Learned estimates of DFT results for possibly hypothetical materials (not first-principles results):

Sb<sub>3</sub>Pb gate on amorphous HfSiO<sub>4</sub> | ML-r2SCAN (remark: a learned potential made the glass; this method failed a lab check) | effective work function of the metal on the dielectric: 4.42 eV